formula & space group & system & method & remark & result \\
\hline
Au2 Sb1 Zn1 & C2/m, monoclinic & (80-1) facet & ML-DFT (r2SCAN) & - & electron work function 4.55 eV \\
junction between In0.5625Al0.4375As0.875Sb0.125 and Zn0.875Cd0.125S0.125Te0.875 on GaSb(001) & - & - & ML-HSE06+SOC & this method failed a lab check & valence-band offset (In0.5625Al0.4375As0.875Sb0.125 minus Zn0.875Cd0.125S0.125Te0.875) 0.14 eV \\
junction between AlAs0.125P0.875 and Al0.0625Ga0.9375As0.875P0.125 on GaAs(110) & - & - & ML-HSE06+SOC & this method failed a lab check & conduction-band offset (Al0.0625Ga0.9375As0.875P0.125 minus AlAs0.125P0.875) 0.25 eV \\
CrZrSbO6 & P42nm & interstitial O, in the growth that favours it most & ML-r2SCAN with HSE06 band edges & further charges may be stable & energy of defect formation with the Fermi level at the gap centre 3.19 eV \\
ordered Sr4Te0.875Se0.125N2 & P-1, triclinic & (110) facet, from the bulk band edges & ML-r2SCAN+rVV10 & - & ionization potential (IP) 2.97 eV \\
Na1 Ni1 S6 W1 Y1 & P2_1, monoclinic & - & ML-r2SCAN+U, with HSE06's ε∞ & - & static ε_r 13.8 \\
Ca2AlAsO6 & Fm-3m & - & ML-hybrid DFT (HSE06) & - & predicted VBM–CBM gap 4.12 eV \\
rhombohedral InSe (0001) on CrN (100) & - & - & ML-r2SCAN+rVV10 & this method failed a lab check & work of separation 0.52 J/m² \\
Be2 Mg1 Se1 Te2 & P3m1, trigonal & (10-10) facet & ML-r2SCAN+rVV10 & - & E_surf 0.53 J/m² \\
PtSnSi22O48 & C2/m & - & ML-r2SCAN+U & without LO-TO splitting & highest-frequency Γ mode without LO–TO splitting 1147 cm^-1 \\
Ga1 Mg2 N4 Sb1 & Pmn2_1, orthorhombic & Dy replacing Mg (DyMg) & ML-r2SCAN with HSE06 band edges & further charges may be stable; 4f levels left out & transition level ε(+/0) measured from the VBM 2.61 eV \\
ScRu3In2 & P-3m1 & (10-14) surface & ML-DFT (r2SCAN) & - & E_surf 1.74 J/m² \\
Pm-3m KMgH3(110) on P-4m2 CdZnTe2(100) [zincblende (110)] & - & - & ML-r2SCAN+rVV10 with HSE06 band edges & - & valence-band offset (KMgH3 minus CdZnTe2) -1.86 eV \\
amorphous Sn42Zr30Al28 oxide & - & - & ML-r2SCAN+rVV10 & a learned potential made the glass & ρ 5.48 g/cc \\
Ca1 Ge2 Pd4 Sn1 & R-3, rhombohedral & - & ML-DFT (r2SCAN) & - & shear modulus μ 30.9 GPa \\
SiO2–Re3Hf interface & - & - & ML-DFT (r2SCAN) & a learned potential made the glass & unrelaxed W_sep 2.36 J/m² \\
BaS (100) on CaMg2As2 (0001) & - & - & ML-r2SCAN+rVV10 & this method failed a lab check & work of separation 0.71 J/m² \\
YB6 (110)/Si (100) & - & - & ML-r2SCAN+rVV10 with HSE06 band edges & this method failed a lab check & Φ_Bn 0.58 eV \\
Cs1 In1 Se4 Y2 & P2/m, monoclinic & - & ML-DFT (r2SCAN) & - & electronic contribution to the dielectric constant from r2SCAN 6.45 \\
Ge2 La1 Pt10 Ta1 & P4_322, tetragonal & - & ML-DFT (r2SCAN) & - & incompressibility 207 GPa \\
YRhGe4 & I4/mcm & (001) surface & ML-RPBE & - & *OH adsorption energy ΔE from RPBE -0.92 eV \\
Ge7 La3 & Cmmm, orthorhombic & - & ML-DFT (r2SCAN) & - & plasma frequency 3.64 eV \\
SiO2–MoTl interface & - & - & ML-DFT (r2SCAN) & a learned potential made the glass; this method failed a lab check & gate electrode EWF 3.86 eV \\
Td-MoTe2/InSe monolayer contact & - & - & ML-r2SCAN+rVV10 with HSE06 band edges & this method failed a lab check & Φ_Bn 0.73 eV \\
Ag (110) on Na2PtO2 (001), lattice match 2 & - & - & ML-r2SCAN+rVV10 & this method failed a lab check & work of separation 0.75 J/m² \\
C18 O8 Sn14 Ti33 & P6_3/mmc, hexagonal & - & ML-DFT (r2SCAN) & - & predicted VBM–CBM gap 0.00 eV \\
HfMoB2 & Amm2 & - & ML-DFT (r2SCAN) & - & bulk resistivity at room temperature 18.5 micro-ohm cm \\
As1 K1 Se1 Si1 & Pca2_1, orthorhombic & - & ML-r2SCAN+rVV10 & - & predicted VBM–CBM gap 2.06 eV \\
Ac1 Ga2 Ge3 Mg3 Rh3 & Cmmm, orthorhombic & (101) facet & ML-r2SCAN+rVV10 & - & E_surf 1.29 J/m² \\
Mg1 Sb2 Sn1 & P2_1/c, monoclinic & (010) facet & ML-r2SCAN+rVV10 & - & electron work function 4.51 eV \\
Li6MgTe4 & Cmcm & - & ML-r2SCAN+rVV10 & - & mean linear CTE at room temperature 23.8 ×10⁻⁶ K⁻¹ \\
stack with a mixed oxide of beryllium (75%) and indium (25%) between amorphous SiO2 and amorphous HfO2 & - & - & ML-DFT (r2SCAN) & a learned potential made the glass; this method failed a lab check; the HfO2 is largely crystalline & threshold voltage shift 0.057 V \\